hexagonal Ni<sub>3</sub>GeSe<sub>2</sub> (P6<sub>3</sub>/mmc), (10-10) facet
functional: ML-r2SCAN+rVV10
surface energy: 0.90 J/m2

orthorhombic Sc<sub>2</sub>Ba<sub>2</sub>Te<sub>5</sub> (Immm), (114) facet
functional: ML-r2SCAN+rVV10
surface energy: 0.49 J/m2

AuSbSn2 (P4/mmm), (111) surface
functional: ML-DFT (r2SCAN)
surface energy: 0.37 J/m2

Ba2TeCl2 (Pnma), (101) surface
functional: ML-r2SCAN+rVV10
surface energy: 0.43 J/m2